Formula; Method; Remark; Schottky barrier Φn [eV]
zirconium silicon telluride contact to single-layer molybdenum disulfide; ML-r2SCAN+rVV10 with HSE06 band edges; this method failed a lab check; 0.81
rhodium(111) contact to single-layer zirconium diselenide; ML-r2SCAN+rVV10 with HSE06 band edges; this method failed a lab check; 0.41
molybdenum(100) contact to single-layer molybdenum diselenide; ML-r2SCAN+rVV10 with HSE06 band edges; this method failed a lab check; 0.75
magnesium(0001) contact to single-layer α-In2Se3 (octahedral indium down); ML-r2SCAN+rVV10 with HSE06 band edges; this method failed a lab check; -0.30
monolayer ZrSe3 on Ni(100); ML-r2SCAN+rVV10 with HSE06 band edges; this method failed a lab check; 0.17
iridium(100) contact to single-layer zirconium nitride chloride; ML-r2SCAN+rVV10 with HSE06 band edges; this method failed a lab check; 0.47
niobium nitride (100) contact to single-layer zirconium disulfide; ML-r2SCAN+rVV10 with HSE06 band edges; this method failed a lab check; 0.33
tantalum nitride (100) contact to single-layer tin monosulfide; ML-r2SCAN+rVV10 with HSE06 band edges; this method failed a lab check; 0.72
monolayer GaS on Pt(100); ML-r2SCAN+rVV10 with HSE06 band edges; this method failed a lab check; 1.11
monolayer GeS on Td-WTe2; ML-r2SCAN+rVV10 with HSE06 band edges; this method failed a lab check; 1.58
vanadium disulfide contact to single-layer tin diselenide; ML-r2SCAN+rVV10 with HSE06 band edges; this method failed a lab check; 0.50
lead(110) contact to single-layer gallium telluride; ML-r2SCAN+rVV10 with HSE06 band edges; this method failed a lab check; 0.43
Cu3Au(111) contact to single-layer zirconium diselenide; ML-r2SCAN+rVV10 with HSE06 band edges; this method failed a lab check; 0.23
zirconium(0001) contact to single-layer germanium monosulfide; ML-r2SCAN+rVV10 with HSE06 band edges; this method failed a lab check; 1.31
monolayer SnSe on NiAl(110); ML-r2SCAN+rVV10 with HSE06 band edges; this method failed a lab check; 0.80
nickel disilicide (110) contact to single-layer α-In2Se3 (tetrahedral indium down); ML-r2SCAN+rVV10 with HSE06 band edges; this method failed a lab check; 0.57
zirconium silicon selenide contact to single-layer zirconium trisulfide; ML-r2SCAN+rVV10 with HSE06 band edges; this method failed a lab check; 0.29
tantalum carbide (100) contact to single-layer zirconium triselenide; ML-r2SCAN+rVV10 with HSE06 band edges; this method failed a lab check; 0.37
palladium(100) contact to single-layer palladium diselenide; ML-r2SCAN+rVV10 with HSE06 band edges; this method failed a lab check; 0.98
molybdenum(111) contact to single-layer arsenene; ML-r2SCAN+rVV10 with HSE06 band edges; this method failed a lab check; 1.10
tungsten disilicide (110) contact to single-layer molybdenum disulfide; ML-r2SCAN+rVV10 with HSE06 band edges; this method failed a lab check; 0.50
graphite contact to single-layer indium monoselenide; ML-r2SCAN+rVV10 with HSE06 band edges; this method failed a lab check; 0.45
silver(111) contact to single-layer zirconium disulfide; ML-r2SCAN+rVV10 with HSE06 band edges; this method failed a lab check; 0.29
titanium ditelluride contact to single-layer WSSe (S side down); ML-r2SCAN+rVV10 with HSE06 band edges; this method failed a lab check; 0.96
monolayer SnS on Ta(110); ML-r2SCAN+rVV10 with HSE06 band edges; this method failed a lab check; 1.01
tantalum(111) contact to single-layer palladium diselenide; ML-r2SCAN+rVV10 with HSE06 band edges; this method failed a lab check; 1.33
zirconium carbide (100) contact to single-layer lead iodide; ML-r2SCAN+rVV10 with HSE06 band edges; this method failed a lab check; -0.33
lead(111) contact to single-layer zirconium nitride chloride; ML-r2SCAN+rVV10 with HSE06 band edges; this method failed a lab check; 0.14
gold(110) contact to single-layer hafnium disulfide; ML-r2SCAN+rVV10 with HSE06 band edges; this method failed a lab check; 0.29
iridium(111) contact to single-layer tin selenide; ML-r2SCAN+rVV10 with HSE06 band edges; this method failed a lab check; 0.77
niobium nitride (100) contact to single-layer platinum ditelluride; ML-r2SCAN+rVV10 with HSE06 band edges; this method failed a lab check; 0.58
monolayer α-In2Se3 (tetrahedral In down) on NbSe2; ML-r2SCAN+rVV10 with HSE06 band edges; this method failed a lab check; 1.34